# Machine-learning estimates for possibly hypothetical materials (not first-principles results)

Crystal; Symmetry; System; Method; Ionization potential [eV]
YGaN2(11-20) slab; R3m; -; ML-r2SCAN; 3.61
ScGeTe3(10-11) slab; R-3; -; ML-r2SCAN+rVV10; 5.41
Rb2HfVAgS6(102) slab; Fddd; -; ML-r2SCAN; 4.80
Ca3US6(01-12) slab; R-3; -; ML-r2SCAN; 5.39
ordered Cd0.5Mg0.5S(11-20) slab; P3m1; -; ML-r2SCAN; 6.43
PdSiSe3(001) slab; C2/m; -; ML-r2SCAN+rVV10; 5.92
Ca2MoO5(001) slab; C2/m; -; ML-r2SCAN; 6.74
Zn9In14GeS32(10-1) slab; C2/m; -; ML-r2SCAN; 6.14
BaCa2P2(0001) slab; P-3m1; -; ML-r2SCAN; 3.10
Ga5P3Se3(010) slab; Cc; -; ML-r2SCAN; 5.66
In8Al7MoO24; P-1; (20-3) surface; ML-r2SCAN; 4.81
BO; Pmmn; (101) surface; ML-r2SCAN+U+rVV10; 6.70